a-Al2O3–Nb2O5–SiO2 (34.7 mol% Al2O3, 34.7 mol% Nb2O5, 30.5 mol% SiO2) | ML-DFT (r2SCAN) (remark: a learned potential made the glass) | E_form: -2.91 eV/atom
amorphous Si55Al30Y15 oxide | ML-DFT (r2SCAN) (remark: a learned potential made the glass) | E_form: -3.10 eV/atom